At the ML-r2SCAN+rVV10 level, orthorhombic Ca₃AuSe₂ (space group Immm) shows an interband part of Im ε(ω) at a photon energy of 2 eV of 1.97.

At the ML-r2SCAN level, orthorhombic HfW₂N₄ (space group Pmc2₁) shows an interband part of Im ε(ω) at a photon energy of 2 eV of 8.8.

At the ML-r2SCAN level, Sr2Nb6Al2SiGe10 (space group C2/m) shows an interband part of Im ε(ω) at a photon energy of 2 eV of 18.7.

According to ML-r2SCAN, trigonal Ti₃NbGa₂C₂ (space group P3m1) has an interband part of Im ε(ω) at a photon energy of 2 eV of 19.5.

At the ML-r2SCAN level, tetragonal Sc₄Fe₃Cu (space group P4/mmm) shows an interband part of Im ε(ω) at a photon energy of 2 eV of 12.5.

According to ML-r2SCAN, Ti5V5Ge4P4 (space group Cmce) has an interband part of Im ε(ω) at a photon energy of 2 eV of 18.3.

At the ML-r2SCAN level, trigonal La₂InTe (space group P-3m1) shows an interband part of Im ε(ω) at a photon energy of 2 eV of 9.4.

According to ML-r2SCAN, Pd2SnTa (space group Pmma) has an interband part of Im ε(ω) at a photon energy of 2 eV of 21.1.

According to ML-r2SCAN, La6C2PSe3 (space group C2/m) has an interband part of Im ε(ω) at a photon energy of 2 eV of 4.62.

At the ML-r2SCAN level, monoclinic La₃Ir₂Cu₄ (space group C2/m) shows an interband part of Im ε(ω) at a photon energy of 2 eV of 22.1.

According to ML-r2SCAN, orthorhombic W₃Mo₁₃ (space group Amm2) has an interband part of Im ε(ω) at a photon energy of 2 eV of 30.0.

According to ML-r2SCAN, tetragonal Re₂RuRh (space group P4/mmm) has an interband part of Im ε(ω) at a photon energy of 2 eV of 40.9.